Formula & Symmetry & Case & Theory & Result \\
\hline
hexagonal CGaNbTa & P6_3mc & (10-13)-oriented surface & an ML model of the study of adsorption in HSE06+D4 (starting from r2SCAN's structures) & ΔE_H* (HSE06+D4) -1.1 eV \\
hexagonal Ag2BInTe4 & P-6 & (12-31)-oriented surface & an ML model of the study of adsorption in HSE06 (starting from r2SCAN's structures) & adsorption energy E_ads of CO calculated with the HSE06 hybrid functional -0.4 eV \\
monoclinic FeGa2Ge & Pc & (010)-oriented surface & ML-r2SCAN meta-GGA & N adsorption energy (r2SCAN) 0.1 eV \\
tetragonal Al2Si2Zr & I4/mmm & (001)-oriented surface & an ML model of the study of adsorption in HSE06 (starting from r2SCAN's structures) & adsorption energy E_ads of CO calculated with the HSE06 hybrid functional -0.6 eV \\